Estimated by a model fitted to DFT

Calculations on interstitially diffusing Ni in the +3 charge state in Al2O3 (R-3c) (corundum) with ML-HSE06 yield a hopping barrier for long-range diffusion of 3.23 eV.
Calculations on diffusing Ta interstitials in the +3 charge state in LaAlO3 (R-3c) (rhombohedral) with ML-HSE06 yield an activation energy for migration of 2.74 eV.
Calculations on Si-site Ag with an adjacent Si vacancy in NiSi (Pnma) (orthorhombic) with estimated r2SCAN yield a diffusion barrier of 1.81 eV.
Calculations on migration of interstitial W in HfO2 (Pca21) (polar orthorhombic, charge 0) with ML-predicted r2SCAN yield a migration barrier of 2.17 eV.
Calculations on C(O) diffusing via V(O) in charge state 0 in ZrO2 (tetragonal) with ML-estimated HSE06 yield a long-range migration barrier of 1.82 eV.
With ML-predicted r2SCAN, we obtain for C migration by the vacancy mechanism in SnO (P4/nmm) (tetragonal, on O's site, paired with a vacancy of O, charge 0) a migration energy of 1.56 eV.
Calculations on B_int in the +3 charge state in ZnTe (zinc-blende) with estimated r2SCAN yield an activation energy for migration of 0.95 eV.
With ML-predicted HSE06, we obtain for Ge interstitial in the +2 charge state in ZrSiO4 (I41/amd) (zircon-type) a migration barrier of 0.73 eV.
With ML-predicted r2SCAN, we obtain for substitutional As on the N sublattice diffusing with a N vacancy carrying total charge +3 in Si2N2O (orthorhombic) an activation energy for migration of 3.61 eV.
With ML-HSE06, we obtain for the Mo interstitial in charge state +2 in ZnO (wurtzite) a migration enthalpy of 1.3 eV.
Calculations on Si-site Ni with an adjacent Si vacancy [0] in SiC (3C) with ML-r2SCAN yield a rate-limiting migration barrier of 4.75 eV.
Calculations on Co in interstitial configuration with charge +3 in AlAs (F-43m) (zinc-blende) with ML-estimated HSE06 yield a long-range migration barrier of 1.23 eV.
Calculations on the +1 state of Fe_Mg with a neighbouring V_Mg in rock-salt MgO with ML-estimated r2SCAN yield a migration enthalpy of 3 eV.
With estimated r2SCAN, we obtain for Sr_int, q = +2 in GaP (F-43m) (zinc-blende) a migration barrier of 1.44 eV.
With ML-r2SCAN, we obtain for the Hf interstitial in the +4 charge state in BeO (P63mc) (wurtzite) a migration barrier of 2.8 eV.
Calculations on interstitially diffusing Be with charge +2 in GeO2 (P42/mnm) (rutile) with surrogate HSE06 yield a migration barrier of 0.65 eV.
With ML-r2SCAN, we obtain for the +1 state of interstitially diffusing Co in TiO2 (rutile) a kinetic barrier to long-range diffusion of 0.89 eV.
With ML-predicted r2SCAN, we obtain for the interstitial P atom in charge state +3 in crystalline InGaZnO4, with Ga and Zn ordered in rows a migration barrier of 1.68 eV.
With surrogate HSE06, we obtain for interstitial Be atoms in the +2 charge state in C (Fd-3m) (diamond-cubic) a migration energy of 1.29 eV.
Calculations on diffusing Al interstitials with charge 0 in SiO2 (P3221) (α-quartz) with ML-estimated r2SCAN yield a migration enthalpy of 1.12 eV.
With surrogate r2SCAN, we obtain for Ag-site H with an adjacent Ag vacancy in Ag (fcc) a migration energy of 0.55 eV.
Calculations on Sn_i [+1] in ZnS (zinc-blende) with surrogate r2SCAN yield a migration barrier of 0.76 eV.
With ML-predicted HSE06, we obtain for the Sn interstitial, q = +1 in WS2 (P63/mmc) (bulk 2H) a long-range migration barrier of 1.24 eV.
With ML-predicted HSE06, we obtain for Br substituting Te and migrating via a Te vacancy in the +2 charge state in CdTe (zinc-blende) a migration barrier of 1.39 eV.
Calculations on interstitially diffusing Sb in the -1 charge state in orthorhombic YF3 with ML-r2SCAN yield a hopping barrier for long-range diffusion of 0.71 eV.
With estimated r2SCAN, we obtain for Co interstitial in charge state 0 in fluorite CaF2 a migration enthalpy of 1.05 eV.
With ML-r2SCAN, we obtain for the Pt_N–V_N complex in ZrN (Fm-3m) (rock-salt) a migration enthalpy of 3.72 eV.
Calculations on vacancy-mediated chlorine diffusion in In2O3 (Ia-3) (bixbyite, on O's site, paired with a vacancy of O, charge +1) with ML-estimated HSE06 yield a migration barrier of 2.75 eV.
With ML-r2SCAN, we obtain for vacancy-assisted Be on Si sites (with V_Si) in charge state 0 in Si (Fd-3m) (diamond-cubic) a migration barrier of 1.72 eV.
Calculations on Ge interstitial in the 0 charge state in Y3Al5O12 (garnet) with ML-HSE06 yield a hopping barrier for long-range diffusion of 0.57 eV.
Calculations on Hf in interstitial configuration carrying total charge 0 in Ge (Fd-3m) (diamond-cubic) with ML-r2SCAN yield a diffusion barrier of 1.75 eV.
With ML-estimated HSE06, we obtain for Se(N) diffusing via V(N) carrying total charge +2 in BN (F-43m) (zinc-blende) a migration barrier of 7.62 eV.